Machine-learning estimates for materials that may not exist (not simulated directly)

Calculations on monoclinic barium molybdenum oxide (BaMo2O7) (P2_1/c) with ML-HSE06 yield an estimated bandgap energy of 4.69 eV. With ML-HSE06, we obtain for trigonal potassium sodium cerium fluoride (KNaCeF6) (P312) an estimated bandgap energy of 5.45 eV. With ML-HSE06, we obtain for monoclinic KYb(NH2)4 (C2/c) an estimated bandgap energy of 3.77 eV. Calculations on tetragonal NaGe2AcSe4 (I4/mmm) with ML-HSE06 yield an estimated bandgap energy of 0.63 eV. With ML-HSE06, we obtain for tetragonal hafnium zinc sulfide (HfZnS) (P4_12_12) an estimated bandgap energy of 0.00 eV. Calculations on monoclinic cesium gallium tin arsenide (Cs2GaSn4As7) (P2_1/m) with ML-HSE06 yield an estimated bandgap energy of 0.78 eV. Calculations on orthorhombic cesium silver zirconium telluride (CsAgZrTe3) (Cmcm) with ML-HSE06 yield an estimated bandgap energy of 0.37 eV. Calculations on AsPS3 (P21/c) with ML-GW (G0W0@r2SCAN) yield an estimated bandgap energy of 3.46 eV. With ML-HSE06, we obtain for cubic copper hafnium oxide (Cu3Hf4O12) (Im-3) an estimated bandgap energy of 0.00 eV. Calculations on rhombohedral TlIBr2 (R-3m) with ML-DD-r2SCANH with spin-orbit coupling yield an estimated bandgap energy of 2.88 eV. With ML-HSE06, we obtain for monoclinic Rb2Sr6VTa3Nb6O30 (P2/m) an estimated bandgap energy of 0.00 eV. With ML-HSE06, we obtain for CsTlCrCl6 (P312) an estimated bandgap energy of 1.06 eV. With ML-HSE06, we obtain for cubic potassium lithium antimonide (KLi2Sb) (Fm-3m) an estimated bandgap energy of 1.69 eV. With ML-HSE06, we obtain for monoclinic Cr3SnPb2O12F6 (C2/m) an estimated bandgap energy of 3.28 eV. With ML-HSE06, we obtain for orthorhombic Mn3Se2S (Cmcm) an estimated bandgap energy of 2.22 eV. With ML-DD-r2SCANH with spin-orbit coupling, we obtain for tetragonal Li4Ag5CuCd4Bi8Ga2S24 (P-4) an estimated bandgap energy of 1.55 eV. With ML-HSE06, we obtain for rhombohedral Mg2ScSbO6 (R3) an estimated bandgap energy of 5.59 eV. With ML-HSE06, we obtain for triclinic H21C20Br3N2O5 (P-1) an estimated bandgap energy of 3.50 eV. Calculations on Cu3AlB (P213) with ML-HSE06 yield an estimated bandgap energy of 0.00 eV. With ML-HSE06, we obtain for tetragonal intermetallic FeNiIr9Pt (P4/mmm) an estimated bandgap energy of 0.00 eV. With an ML model of an optimally tuned hybrid with spin-orbit coupling, we obtain for tetragonal mercury cadmium zinc selenide (HgCdZn2Se4) (I-42m) an estimated bandgap energy of 1.64 eV. Calculations on monoclinic C9H18ClN (P2_1) with ML-HSE06 yield an estimated bandgap energy of 6.51 eV. With ML-HSE06, we obtain for tetragonal strontium samarium selenide (SrSm2Se4) (I-42d) (remark: 4f levels left out) an estimated bandgap energy of 2.57 eV. Calculations on tetragonal intermetallic Li4In4Sn (I4/mmm) with ML-HSE06 yield an estimated bandgap energy of 0.00 eV. Calculations on monoclinic InNb(AsO4)2 (C2/m) with ML-HSE06 yield an estimated bandgap energy of 2.97 eV. Calculations on TlIn3B4Se8 (P-1) with ML-HSE06 yield an estimated bandgap energy of 1.64 eV. Calculations on triclinic magnesium indium gallium antimonide (MgIn3Ga3Sb8) (P1) with ML-HSE06 yield an estimated bandgap energy of 0.67 eV. Calculations on La4In11Fe6O32 (C2/m) with ML-HSE06 yield an estimated bandgap energy of 0.92 eV. With ML-GW (G0W0@r2SCAN), we obtain for CoSn2(BO3)2 (P-421m) an estimated bandgap energy of 2.66 eV. Calculations on tetragonal AcSF (P4/nmm) with ML-HSE06 yield an estimated bandgap energy of 2.85 eV. With ML-HSE06, we obtain for tetragonal CsCaHF2 (P4/mmm) an estimated bandgap energy of 5.69 eV. With ML-HSE06, we obtain for monoclinic zinc gallium aluminum nitride (ZnGa7Al24N32) (Cm) an estimated bandgap energy of 0.11 eV.